A fitted model's guesses for real and hypothetical materials (not calculations):

Calculations on In vacancy migration in InGaO3 (P6_3/mmc, hexagonal) (ion charge: 3, path: the easiest) with ML-HSE06 on a learned potential's paths yield a barrier height for migration of 2.45 eV.
Calculations on P21 HfZrO4(001) [ferroelectric hafnia (100)] on F-43m GaAs(110) with ML-r2SCAN+rVV10 (remark: this method failed a lab check) yield a work of separation of 0.81 J m-2.
Calculations on Hf0.72La0.16Si0.12O1.92 glass with ML-DFT-r2SCAN (remark: a learned potential made the glass) yield an ε(0) of 17.9.
Calculations on Hf3Al2Ru (C2/m) with ML-DFT-r2SCAN yield a bulk modulus B_0 of 137 GPa.
With ML-DFT-r2SCAN, we obtain for In9S53Sn26Te12 glass (remark: a learned potential made the glass) an ε(0) of 21.9.
Calculations on the Cu2InSe2S(0001) surface (P-3m1, trigonal) with ML-DFT-r2SCAN yield an electron work function of 5.52 eV.
With an ML model of a dielectric-dependent hybrid + SOC, we obtain for β-Al0.5In0.5GaO3/β-AlGaO3 on β-Al1.25In0.5Ga0.25O3(−201) (remark: this method failed a lab check) a hole barrier from β-Al0.5In0.5GaO3 into β-AlGaO3 of 0.53 eV.
With ML-DFT-r2SCAN, we obtain for Ti6VNi5 (P2/m) a bulk modulus B_0 of 156 GPa.